LaAg(MoO₄)₂ [P-3m1]; ML-r2SCAN; crystal binding energy relative to isolated atoms 5.71 eV/atom
Ta₃Mn₃Ga₉Ni₂₆ [I4/mmm]; ML-r2SCAN; crystal binding energy relative to isolated atoms 4.72 eV/atom